# Output of a DFT surrogate for known or invented materials (not simulated directly)

TiN (100) on a BaSrTi2O6 (110) [perovskite (100)] substrate / ML-r2SCAN+rVV10 with HSE06 band edges (remark: this method failed a lab check) / electron barrier: 0.1 eV
ThTe (110) on a FeS2 (100) substrate / ML-r2SCAN+rVV10 with HSE06 band edges (remark: this method failed a lab check) / electron barrier: 0.3 eV
TaC (100) on a TlI (010) substrate / ML-r2SCAN+rVV10 with HSE06 band edges (remark: this method failed a lab check) / electron barrier: 0.2 eV
WSi2 (110) on a BaSi2O5 (100) substrate / ML-r2SCAN+rVV10 with HSE06 band edges (remark: this method failed a lab check) / electron barrier: 3.1 eV
Fe (110) on a CdP2 (110) substrate, coincidence cell 3 / ML-r2SCAN+rVV10 with HSE06 band edges (remark: this method failed a lab check) / electron barrier: 1.0 eV
ZrRh3 (100) on a Fe2O3 (0001) substrate / ML-r2SCAN+rVV10 with HSE06 band edges (remark: this method failed a lab check) / electron barrier: 1.0 eV
P-3m1 Zr5Te6(10-11) on Fd-3m Ge(100) / ML-r2SCAN+rVV10 with HSE06 band edges (remark: this method failed a lab check) / electron barrier: 0.7 eV
CoPt (100) on an InSe (0001) (P-6m2) substrate / ML-r2SCAN+rVV10 with HSE06 band edges (remark: this method failed a lab check) / electron barrier: 0.2 eV
P63/mcm Sc5Ge3(10-10) on F-43m BP(110) / ML-r2SCAN+rVV10 with HSE06 band edges (remark: this method failed a lab check) / electron barrier: 1.2 eV
MgPd (111) on a BaSe (100) substrate / ML-r2SCAN+rVV10 with HSE06 band edges (remark: this method failed a lab check) / electron barrier: 0.6 eV
Pm (0001) on an Ag4SiO4 (101) substrate / ML-r2SCAN+rVV10 with HSE06 band edges (remark: this method failed a lab check; 4f levels left out) / electron barrier: 0.3 eV
Fm-3m LaMg3(111) on P-4m2 AlInP2(100) [zincblende (110)] / ML-r2SCAN+rVV10 with HSE06 band edges (remark: this method failed a lab check) / electron barrier: 0.9 eV
YB6 (110) on a ZnSnSb2 (100) substrate, coincidence cell 2 / ML-r2SCAN+rVV10 with HSE06 band edges (remark: this method failed a lab check) / electron barrier: 0.4 eV
I41/amd Mo2N(001) on Pmmn CrSBr(001) / ML-r2SCAN+rVV10 with HSE06 band edges (remark: this method failed a lab check) / electron barrier: 0.4 eV
C2/m TiO(20-1) on R-3m LaSb5O12(10-11) / ML-r2SCAN+rVV10 with HSE06 band edges (remark: this method failed a lab check) / electron barrier: 1.0 eV
Sb2Te (0001) on a hexagonal MoTe2 (0001) substrate / ML-r2SCAN+rVV10 with HSE06 band edges (remark: this method failed a lab check) / electron barrier: 0.4 eV